1. non-crystalline Se₀.₆As₀.₂₆S₀.₁₄: ML-r²SCAN+D3 (remark: a learned potential made the glass) formation energy E_f 0.02 eV atom⁻¹
2. AcGa₂ [P6/mmm]: ML-r²SCAN+rVV10 shear modulus 52 GPa
3. BaBe₄CaN₄ [P3̄m1]: ML-r2SCAN meta-GGA bulk modulus 141 GPa
4. amorphous HfSiO₄ with a V₃Hf overlayer: ML-r2SCAN meta-GGA (remark: a learned potential made the glass) work of adhesion Wad for rigid separation 2.68 J/m²
5. amorphous W75Zn17Ni8: ML-r2SCAN meta-GGA (remark: a learned potential made the glass) ΔEf 0.39 eV atom⁻¹
6. CaWO₄ (001) (scheelite structure) covered by Ti (0001): ML-r²SCAN+rVV10 (remark: this method failed a lab check) ideal work of separation (W_sep) 2.75 J/m²
7. Bi₄Pb₅ [C2/m], (1 3 2̄) face: ML-r²SCAN+rVV10 E_vac − EF 3.94 eV
8. CoIn₂/Si (100) stack, with Sc segregated at the interface: ML-r2SCAN meta-GGA interfacial energy 0.25 J/m²